Estimates for ideal, clean interfaces

With ML-r2SCAN+rVV10, we obtain for P6/mmm ScB2 (0001) covered by P4/mmm TaRu (101) an interfacial work of separation of 5.75 J/m2.
With ML-r2SCAN+rVV10, we obtain for R3m NiS(11-20) on Pm-3m NdCd(100) an interfacial work of separation of 3.62 J/m2.
With ML-r2SCAN+rVV10, we obtain for P-43m Cu3TaS4 (110) covered by Fd-3m La2Zr2O7 (110) an interfacial work of separation of 0.75 J/m2.
Calculations on Fddd RuAl2 (001) covered by Pm-3m MgAu (111) with ML-r2SCAN+rVV10 (remark: this method failed a lab check: work of separation) yield an interfacial work of separation of 2.43 J/m2.
With ML-r2SCAN+rVV10, we obtain for P-3m1 Zr5Te6 (10-11) covered by P6/mmm La10Si8O3 (10-10) an interfacial work of separation of 1.3 J/m2.
Calculations on P2_1/m HfSe3 (001) covered by P3m1 CuScS2 (11-20) with ML-r2SCAN+rVV10 yield an interfacial work of separation of 0.35 J/m2.
With ML-r2SCAN+rVV10, we obtain for P4/nmm Ba2OTe(001) on P-421m AgYTe2(001) an interfacial work of separation of 0.51 J/m2.
With ML-r2SCAN+rVV10, we obtain for P6_3/mmc Nb2AlC (0001) covered by Pnma Pd3B (001) an interfacial work of separation of 4.37 J/m2.
With ML-r2SCAN+rVV10, we obtain for Fm-3m VH2(110) on Pm-3m Ti3AlN(110) an interfacial work of separation of 4.99 J/m2.
With ML-r2SCAN+rVV10, we obtain for Fm-3m SnTe (110) covered by Fm-3m K2Se (110) an interfacial work of separation of 0.46 J/m2.
With ML-r2SCAN+rVV10, we obtain for P4_2/mnm CoF2 (101) covered by Cmcm BaPdS2 (110) an interfacial work of separation of 0.62 J/m2.
Calculations on Pa-3 PdAs2 (100) covered by I4/mmm Mn3Ga (001) with ML-r2SCAN+rVV10 yield an interfacial work of separation of 2.77 J/m2.
Calculations on F-43m GaN (110) covered by Cmcm HfSi2 (010) with ML-r2SCAN+rVV10 (remark: this method failed a lab check: work of separation) yield an interfacial work of separation of 2.35 J/m2.
Calculations on P63/mmc Er(0001) on Im-3m Cs(110) with ML-r2SCAN+rVV10 yield an interfacial work of separation of 0.64 J/m2.
Calculations on F-43m BeSe (111)A covered by Fm-3m PbS (111) with ML-r2SCAN+rVV10 yield an interfacial work of separation of 0.45 J/m2.
With ML-r2SCAN+rVV10, we obtain for P-3m1 MgO2H2 (0001) covered by Fm-3m Pd (110) (remark: this method failed a lab check: work of separation) an interfacial work of separation of 0.64 J/m2.
Calculations on F-43m CdS (100) covered by P6_3/mmc PtSb (10-10) with ML-r2SCAN+rVV10 (remark: this method failed a lab check: work of separation) yield an interfacial work of separation of 0.57 J/m2.
Calculations on I-42d AgAlS2 (110) covered by R-3m RbSmS2 (10-11) with ML-r2SCAN+rVV10 yield an interfacial work of separation of 0.58 J/m2.
Calculations on P6_3mc ZnO (0001)B covered by P-3m1 Ta2C (0001) with ML-r2SCAN+rVV10 (remark: this method failed a lab check: work of separation) yield an interfacial work of separation of 4.11 J/m2.
With ML-r2SCAN+rVV10, we obtain for P-3m1 MgO2H2 (0001) covered by P-3m1 SrMg2Sb2 (0001) an interfacial work of separation of 0.54 J/m2.
Calculations on I4/mmm Ca4P2O (001) covered by P4_2/nmc HfO2 (001) with ML-r2SCAN+rVV10 yield an interfacial work of separation of 0.94 J/m2.
Calculations on molybdenum disilicide-structured WSi2 (110) covered by Ca (111) with ML-r2SCAN+rVV10 (remark: this method has passed no lab check, and failed one on pairs that react) yield an interfacial work of separation of 2.17 J/m2.
With ML-r2SCAN+rVV10, we obtain for Fm-3m Co2MnGa (100) covered by Pm-3m HoTl (110) an interfacial work of separation of 3.17 J/m2.
With ML-r2SCAN+rVV10, we obtain for P6_3/mmc Hf (0001) covered by Fm-3m Yb (111) an interfacial work of separation of 2.43 J/m2.
With ML-r2SCAN+rVV10, we obtain for P63/mmc Ti2InN(0001) on P-31m PbSb2O6(11-20) (remark: this method failed a lab check: work of separation) an interfacial work of separation of 5.02 J/m2.
With ML-r2SCAN+rVV10, we obtain for Fm-3m VN (100) covered by C2/m TiO (201) an interfacial work of separation of 2.6 J/m2.
Calculations on P63/mmc Zr3Al3C5(0001) on Fm-3m HfN(100) with ML-r2SCAN+rVV10 yield an interfacial work of separation of 1.86 J/m2.
Calculations on Pnma Sr3SiO(010) on F-43m BeS(100) with ML-r2SCAN+rVV10 yield an interfacial work of separation of 2.19 J/m2.
Calculations on Pm-3n Nb3Sn(110) on P63/mmc TaS2(0001) with ML-r2SCAN+rVV10 yield an interfacial work of separation of 2.69 J/m2.
With ML-r2SCAN+rVV10, we obtain for Pm-3m YAg (110) covered by Pmmn CuTe (001) an interfacial work of separation of 1.42 J/m2.
With ML-r2SCAN+rVV10, we obtain for Pmn2_1 Cu2CdSiSe4 (010) covered by I222 Ag2BaSnS4 (010) an interfacial work of separation of 0.38 J/m2.
With ML-r2SCAN+rVV10, we obtain for antifluorite-structured Li2O (110) covered by Pd (001) (remark: this method failed a lab check: a work of adhesion's change between two substrates) an interfacial work of separation of 1.43 J/m2.